Output of a DFT surrogate for known or invented materials.

Ti₅Ga₄Au (space group P4/mmm)
functional: ML-r²SCAN
universal anisotropy index (5G_V/G_R + K_V/K_R − 6): 0.6

ZrNbB₄ (space group P6/mmm)
functional: ML-r²SCAN
universal anisotropy index (5G_V/G_R + K_V/K_R − 6): 0.18

ErScFe₂Ge₂C (space group Cm)
functional: ML-r²SCAN
universal anisotropy index (5G_V/G_R + K_V/K_R − 6): 0.6

La₃Ir₂Cu₂Si₄ (space group Immm)
functional: ML-r²SCAN
universal anisotropy index (5G_V/G_R + K_V/K_R − 6): 0.08

Ba₃AlP₃ (space group P2₁/c)
functional: ML-r²SCAN
universal anisotropy index (5G_V/G_R + K_V/K_R − 6): 0.5

Ge₂Ir₂O₃ (space group P1̄)
functional: ML-r²SCAN
universal anisotropy index (5G_V/G_R + K_V/K_R − 6): 2.5

Ba₃Pt₇Ge₂ (space group R3̄m)
functional: ML-r²SCAN
universal anisotropy index (5G_V/G_R + K_V/K_R − 6): 0.28

Cr₂SiGeMo₂O₁₆ (space group C2/m)
functional: ML-r²SCAN
universal anisotropy index (5G_V/G_R + K_V/K_R − 6): 2.0

Ti₄AsN₂S (space group P6̄m2)
functional: ML-r²SCAN
universal anisotropy index (5G_V/G_R + K_V/K_R − 6): 0.18

ZrNi2Ga3 (space group Cmmm)
functional: ML-r²SCAN
universal anisotropy index (5G_V/G_R + K_V/K_R − 6): 0.18

Mn2Ti3O8 (space group Pmn21)
functional: ML-r2SCAN+U
universal anisotropy index (5G_V/G_R + K_V/K_R − 6): 1.2

NiAs₂O₄ (space group R3̄)
functional: ML-r2SCAN+U
universal anisotropy index (5G_V/G_R + K_V/K_R − 6): 3

Er₅Mo₂O₁₂ (space group C2)
functional: ML-r2SCAN+U
universal anisotropy index (5G_V/G_R + K_V/K_R − 6): 0.21

Ba3GeSe3 (space group C2/m)
functional: ML-r2SCAN+rVV10
universal anisotropy index (5G_V/G_R + K_V/K_R − 6): 1.2

Sc₂SnB (space group P6₃/mmc)
functional: ML-r²SCAN
universal anisotropy index (5G_V/G_R + K_V/K_R − 6): 0.11

Sm₂Ni₃Ge₅ (space group Ibam)
functional: ML-r²SCAN
universal anisotropy index (5G_V/G_R + K_V/K_R − 6): 0.24